Estimated by a model fitted to DFT

At the ML-estimated HSE06 level, Pd on Si's site next to interstitial C in diamond cubic Si (Fd-3m) (remark: shallow levels aren't counted) shows a charge-state transition level (0/−) referenced to the VBM of 0.75 eV. At the ML-estimated HSE06 level, Ge on Hf's site next to Ta on Hf's site in HfZrO4 (Pc) (an ordered alloy) (remark: shallow levels aren't counted) shows a charge-state transition level (−/2−) referenced to the VBM of 4.94 eV. According to ML-HSE06, a pair made of Al-site Sn and Al-site Ga (Sn_Al–Ga_Al) in wurtzite aluminium nitride (No. 186) (remark: shallow levels aren't counted) has a charge-state transition level (+/−) referenced to the VBM of 4.49 eV. At the ML-predicted HSE06 level, a pair made of Al-site Y and Al-site Ta (Y_Al–Ta_Al) in α-aluminum(III) oxide (remark: shallow levels aren't counted) shows a charge-state transition level (2−/3−) referenced to the VBM of 7.97 eV. At the ML-estimated HSE06 level, a pair made of a Cu interstitial and Si-site vanadium in 4H-carborundum (remark: shallow levels aren't counted) shows a charge-state transition level (+/0) referenced to the VBM of 1.38 eV. According to ML-estimated HSE06, K on Hf's site next to Nb on Hf's site in monoclinic HfO2 (P21/c) (remark: shallow levels aren't counted) has a charge-state transition level (0/2−) referenced to the VBM of 1.58 eV. According to ML-predicted HSE06, a pair made of Zr-site Hf and Zr-site C (Hf_Zr–C_Zr) in monoclinic zirconium(IV) oxide (No. 14) (remark: shallow levels aren't counted) has a charge-state transition level (2−/4−) referenced to the VBM of 4.77 eV. According to estimated HSE06, a pair made of an O-on-Ge antisite defect and Ge-site Mg (O_Ge–Mg_Ge) in alpha-quartz germanium(IV) oxide (No. 152) (remark: shallow levels aren't counted) has a charge-state transition level (0/−) referenced to the VBM of 2.64 eV.